These calculated values have been blurred a little, so none is exact

α-Al2O3, first-neighbour pair formed by a vacant O site and the C_O substitutional defect | approximate HSE06 | ε(+1/0) above the valence band maximum: 3.81 eV
β-Ga2O3, first-neighbour pair formed by one O atom in an interstitial position and one Hf atom in place of a host Ga atom | approximate HSE06 | energy of the +1/-1 transition above the valence band top: 2.14 eV
2H-MoS2 (P63/mmc), F_S-O_S complex | approximate HSE06 | transition level for 0/-1 relative to the VBM: 1.2 eV
α-quartz SiO2, zirconium at a silicon site next to a vacancy on the silicon site | approximate HSE06 (remark: Zr_Si–v_Si can rearrange into a lower defect) | ε(0/-1) − E_V: 2.24 eV
zinc-blende ZnS, single Cl atom replacing S with the Zn vacancy as its nearest neighbour | approximate HSE06 (remark: the host may rearrange around Cl_S–v_Zn(+1)) | E(+1/-1) − E_VBM: 0.56 eV
beta-Si3N4 (P63/m), nearest-neighbor pair of a magnesium atom occupying a silicon site and carbon in place of one nitrogen atom | approximate HSE06 (remark: C_N–Mg_Si can rearrange into a lower defect) | -2/-3 level, VBM-referenced: 3.13 eV
Hf0.5Zr0.5O2 in hafnia's polar orthorhombic form, with Hf and Zr in alternate (001) planes, interstitial H adjacent to Ta occupying one Hf site | approximate HSE06 | transition level above valence band (0/-1): 4.74 eV
crystalline InGaZnO4, with Ga and Zn ordered in rows, Zn_Ga-V_Ga complex | approximate HSE06 (remark: Zn_Ga–v_Ga(+1) can rearrange into a lower defect; the host may rearrange around Zn_Ga–v_Ga(+1); the host may rearrange around Zn_Ga–v_Ga(0)) | transition level above valence band (+1/0): 0.24 eV
HfO2 (Pca21), first-neighbour pair formed by N on the O sublattice and Sr substituting for Hf | approximate HSE06 | +2/+1 level relative to the VBM: 1.28 eV
wurtzite AlN, Zr_Al-V_N complex | approximate HSE06 | position of the +3/+2 level above the VBM: 0.77 eV
wurtzite ZnO, V_Zn vacancy | approximate HSE06 | 0/-1 thermodynamic level (from VBM): 0.73 eV
baddeleyite (ZrO2), H_i defect directly beside the H_i defect | approximate HSE06 | ε(0/-2) above the valence band maximum: 4.23 eV